Estimated by a model fitted to DFT

When the F_O-Na_Zr pair in m-ZrO2 is calculated with surrogate HSE06, the neutral binding energy is 5.76 eV.
We ran estimated HSE06 on As substituting for Te adjacent to a single Be interstitial in ZnTe (F-43m) (remark: shallow levels aren't counted) and found that its +1/-1 level, VBM-referenced is 1.8 eV.
When silicon in place of one sulfur atom next to a vacancy on the sulfur site in zinc-blende ZnS (F-43m) is calculated with ML-HSE06, the binding energy with the Fermi level at the conduction band's bottom is 0.06 eV.
When the S_C-Sb_C complex in 3C-SiC is calculated with ML-estimated HSE06, the binding energy with the Fermi level at mid-gap is -0.99 eV.
We ran estimated HSE06 on Sc at a site normally held by Hf directly beside a single Ca atom replacing Hf in ferroelectric orthorhombic HfO2 and found that its binding energy of the 0 complex is 0.75 eV.
When the nearest-neighbour pair of Mg at a site normally held by Y and the Ni_i defect in C-type Y2O3 is calculated with ML-predicted HSE06 (remark: shallow levels aren't counted), the transition level above valence band (+1/0) is 2.32 eV.
When substitutional Cl on the N sublattice paired with a Fe atom occupying a Ga site in wurtzite GaN is calculated with ML-HSE06 (remark: shallow levels aren't counted), the energy of the +2/+1 transition above the valence band top is 1.22 eV.
When Na on the Si sublattice next to an interstitial Cu atom in alpha-quartz SiO2 is calculated with estimated HSE06 (remark: shallow levels aren't counted), the E_C − ε(-1/-2) is 3.66 eV.
When Na on the Be sublattice and Li on the Be sublattice on neighbouring sites in wurtzite BeO (P63mc) is calculated with ML-HSE06, the binding energy evaluated at the valence band's top is 0.71 eV.
When Cd in place of one Zn atom paired with S at an O site in B4 ZnO is calculated with ML-predicted HSE06, the binding energy, neutral complex from neutral partners is -0.04 eV.
When a nearest-neighbor pair of an extra, interstitial Cr atom and substitutional F on the O sublattice in bixbyite In2O3 (Ia-3) is calculated with ML-estimated HSE06, the binding energy with pair and constituents neutral is 0.12 eV.
When the 1NN complex of Li at an interstitial site with Mn on the Al sublattice in wurtzite AlN (P63mc) is calculated with ML-HSE06, the association energy for Mn_Al(+1) + Li_i(+1) → Mn_Al–Li_i(+2) is -0.36 eV.
We ran surrogate HSE06 on the first-neighbour pair formed by substitutional Ta on the Si site and the C_Si substitutional defect in β-Si3N4 (remark: shallow levels aren't counted) and found that its ε(-3/-5) above the valence band maximum is 5.78 eV.
We ran ML-estimated HSE on Si on Ga's site next to interstitial vanadium (V, which isn't a vacancy) in zinc-blende GaAs (F-43m) and found that its binding energy Eb (energy cost of separating the pair) for (Si(Ga)-vanadium(i))^+3 formed from Si(Ga)^+1 + vanadium(i)^+2 is -0.61 eV.
When a nearest-neighbor pair of selenium at an oxygen site and carbon at a nitrogen site in Si2N2O (Cmc21) is calculated with ML-predicted HSE06 (remark: shallow levels aren't counted), the ε(+1/0) − E_V is 1.49 eV.
We ran ML-estimated HSE06 on the Mg_Zr-Mn_Zr complex in HfZrO4 (Pc) (an ordered alloy) (remark: shallow levels aren't counted) and found that its transition level above valence band (-2/-3) is 2.28 eV.